# Approximate values from a learned model for materials that may not exist (not first-principles results)

* GeSiAs2 (Pm): ML-DFT (r2SCAN) high-frequency dielectric constant ε$_∞$ (r2SCAN) 7.9
* monoclinic Cd$_2$As$_3$P (C2), calculated at 300 K: ML-r2SCAN+rVV10 isotopically pure lattice thermal conductivity 3 W m-1 K-1
* monoclinic Al$_2$Pu$_3$Se$_4$ (P2$_1$/c): ML-hybrid DFT (HSE06) estimated band gap E$_g$ 0.0 eV
* tetragonal dysprosium indate (I4$_1$22): ML-DFT (r2SCAN) hole effective mass m$_p$* 2.8 m0